Machine-learning estimates, not calculations

{"compound": "Pm-3m TbHg(110) on P63/mmc Os(10-10)", "method": "estimated r2SCAN+rVV10", "interface separation energy [J/m2]": 3.69}
{"compound": "cubic CsPbBr3(100) grown on ZnRh2O4(100)", "method": "estimated r2SCAN+rVV10", "interface separation energy [J/m2]": 1.07}
{"compound": "Zr(10-11) grown on ScGe(001)", "method": "estimated r2SCAN+rVV10", "interface separation energy [J/m2]": 2.71}
{"compound": "PbS(100) grown on AlN(10-10)", "method": "estimated r2SCAN+rVV10", "interface separation energy [J/m2]": 1.11}
{"compound": "P6422 TaSi2(0001) on Pm-3m YB6(110)", "method": "estimated r2SCAN+rVV10", "interface separation energy [J/m2]": 3.13}
{"compound": "I4/mmm TiGa3(101) on Fm-3m ScS(100)", "method": "estimated r2SCAN+rVV10", "interface separation energy [J/m2]": 1.24}
{"compound": "ZrSiO4(100) grown on YPO4(100)", "method": "estimated r2SCAN+rVV10", "interface separation energy [J/m2]": 2.12}
{"compound": "P4/mmm MnIr(101) on C2/m Al2O3(100)", "method": "estimated r2SCAN+rVV10", "remark": "this method failed a lab check: work of separation", "interface separation energy [J/m2]": 1.02}
{"compound": "Pt(111) on top of Ta2Si(112)", "method": "estimated r2SCAN+rVV10", "remark": "this method has passed no lab check, and failed one on pairs that react", "work of interfacial separation per unit area [J/m2]": 4.86}
{"compound": "SrAg5(0001) grown on Cu2HgGeS4(103)", "method": "estimated r2SCAN+rVV10", "remark": "this method failed a lab check: work of separation", "interface separation energy [J/m2]": 1.46}
{"compound": "CuAl2(211) grown on Pd(111)", "method": "estimated r2SCAN+rVV10", "interface separation energy [J/m2]": 4.45}
{"compound": "MoC(10-10) grown on CuGaTe2(110)", "method": "estimated r2SCAN+rVV10", "remark": "this method failed a lab check: work of separation", "interface separation energy [J/m2]": 1.37}
{"compound": "K(110) on top of Nb2C(0001)", "method": "estimated r2SCAN+rVV10", "remark": "this method has passed no lab check, and failed one on pairs that react", "work of interfacial separation per unit area [J/m2]": 0.97}
{"compound": "Cmcm YGe3(010) on P213 CoSi(100)", "method": "estimated r2SCAN+rVV10", "interface separation energy [J/m2]": 2.77}
{"compound": "V3S(101) grown on Ti2GaC(0001)", "method": "estimated r2SCAN+rVV10", "interface separation energy [J/m2]": 3.88}
{"compound": "K(110) on top of BaO(001)", "method": "estimated r2SCAN+rVV10", "remark": "this method failed a lab check: a work of adhesion's change between two substrates", "work of interfacial separation per unit area [J/m2]": 0.24}